Predictions of a model fitted to DFT for known or invented materials (not first-principles results)

Formula  Symmetry  Method  Fermi-level density of states [per eV per atom]
monoclinic ordered Ba₀.₅Sr₁.₅Pt  C2/m, monoclinic  ML-r2SCAN+rVV10  0.404